Output of a DFT surrogate (not simulated directly).

Calculations on the (010) surface of orthorhombic ordered Al₀.₂Ga₀.₈Sb [Imm2, orthorhombic] with ML-DFT-r2SCAN yield an ionization energy of 4.74 eV.